Surrogate-model predictions

## zinc-blende ZnS [F-43m], nearest-neighbour pair of one Si atom in place of a host Zn atom and the Nb-on-Zn substitution
ML-predicted HSE06 results
remark: shallow levels aren't counted
position of the +2/+1 level above the VBM: 2.06 eV

## monoclinic HfO2, interstitial K next to interstitial N
estimated HSE06 results
remark: shallow levels aren't counted
0/-2 charge-state transition energy above the VBM: 3.45 eV

## alpha-quartz GeO2 [P3121], C_O-Sn_Ge pair
surrogate HSE06 results
remark: shallow levels aren't counted
ε(+2/+1) referenced to the valence band edge: 2.64 eV

## 4H-SiC, Be at a Si site next to Ga substituting for C
ML-estimated HSE06 results
remark: shallow levels aren't counted
position of the 0/-1 level above the VBM: 1.19 eV

## cubic Sc2O3, complex of As on the Sc site and a V_O vacancy
ML-predicted HSE06 results
remark: shallow levels aren't counted
energy of the +4/+2 transition above the valence band top: 2.12 eV

## A-type La2O3, As at a La site paired with Sn substituting for La
ML-predicted HSE06 results
remark: shallow levels aren't counted
+1/-1 charge-state transition energy above the VBM: 3.55 eV

## wurtzite ZnO, Ca_Zn-N_O complex
ML-predicted HSE06 results
remark: shallow levels aren't counted
thermodynamic charge transition level (0/-1) from the valence band: 1.76 eV

## zinc-blende SiGe [F-43m], Co_Si substitution paired with a Ga_Si substitution, an ordered alloy
ML-estimated HSE06 results
remark: shallow levels aren't counted
ε(-1/-2) above the valence band maximum: 0.77 eV

## zinc-blende GaP [F-43m], F_P-Cl_i complex
surrogate HSE06 results
remark: shallow levels aren't counted
position of the +1/-1 level above the VBM: 1.57 eV

## α-quartz SiO2 [P3221], Al substituting for Si adjacent to Y at a site normally held by Si
surrogate HSE06 results
remark: shallow levels aren't counted
transition level above valence band (+2/+1): 0.21 eV

## zinc-blende InP, one H atom in an interstitial position as a nearest neighbour of the C_In substitutional defect
ML-HSE06 results
remark: shallow levels aren't counted
transition level for +2/0 relative to the VBM: 0.72 eV

## rutile TiO2 [P42/mnm], Mg on Ti's site next to interstitial F
ML-HSE06 results
remark: shallow levels aren't counted
position of the -2/-3 level above the VBM: 0.87 eV

## rhombohedral perovskite LaAlO3, beryllium substituting for lanthanum paired with germanium substituting for aluminum
estimated HSE06 results
remark: shallow levels aren't counted
location of ε(+1/0) above the valence band edge: 0.53 eV

## θ-Al2O3, As on the Al sublattice immediately neighbouring F on the O sublattice
ML-predicted HSE06 results
remark: shallow levels aren't counted
transition level above valence band (+1/-1): 4.95 eV

## zircon-type HfSiO4, Nb_Si-H_i pair
ML-predicted HSE06 results
remark: shallow levels aren't counted
+2/0 thermodynamic level (from VBM): 3.71 eV

## bulk 2H-MoS2, Mg substituting for Mo and the Mo-on-S substitution side by side
ML-predicted HSE06 results
remark: shallow levels aren't counted
+1/0 thermodynamic level (from VBM): 0.25 eV

## β-Ga2O3, S_O-O_i pair
estimated HSE06 results
remark: shallow levels aren't counted
energy of the +5/+4 transition above the valence band top: 0.45 eV

## cubic Y2O3 [Ia-3], Lu_Y-F_i complex
surrogate HSE06 results
remark: shallow levels aren't counted
position of the +1/0 level above the VBM: 0.61 eV

## zinc-blende BAs, one Na atom in place of a host B atom next to In occupying one B site
surrogate HSE06 results
remark: shallow levels aren't counted
ε(-1/-2) referenced to the valence band edge: 1.19 eV

## litharge-type SnO, P replacing a Sn atom paired with W at a Sn site
ML-estimated HSE06 results
remark: shallow levels aren't counted
+3/+1 level, VBM-referenced: 0.03 eV

## diamond cubic Si [Fd-3m], interstitial Fe next to interstitial vanadium (V, which isn't a vacancy)
ML-estimated HSE06 results
remark: shallow levels aren't counted
charge-state transition level (+2/+1) referenced to the VBM: 0.31 eV

## diamond, interstitial Fe next to interstitial N
estimated HSE06 results
remark: shallow levels aren't counted
transition level above valence band (+1/0): 2.63 eV

## crystalline InGaZnO4, with Ga and Zn ordered in rows, nearest-neighbour configuration of substitutional Na on the Ga site and substitutional Sc on the Zn site
ML-predicted HSE06 results
remark: shallow levels aren't counted
ε(+1/0) above the valence band maximum: 0.48 eV

## cubic ZnSe, nearest-neighbor pair of interstitial O and a Te atom occupying a Se site
ML-predicted HSE06 results
remark: shallow levels aren't counted
transition level above valence band (+2/0): 0.06 eV